Learned estimates of DFT results for known or invented materials (not first-principles results):

When PdFeF5 (Pmmn) is calculated with ML-r²SCAN+U shifted to the HSE06 gap, the refractive index nc at 589 nm is 1.8. When Ba3TiV4O15 (Pc, No. 7) is calculated with ML-r²SCAN shifted to the HSE06 gap, the refractive index nc at 589 nm is 2.1.